amorphous Ti$_{0.51}$Si$_{0.37}$P$_{0.12}$O$_{1.576}$N$_{0.323}$
functional: ML-r²SCAN+rVV10
remark: a learned potential made the glass
energy of formation: -2.7 eV per atom

Y$_{2}$Zr$_{3}$Ge$_{4}$ (yttrium zirconium germanide) in P2$_{1}$/c, (011) facet
functional: ML-r²SCAN+rVV10
workfunction: 3.6 eV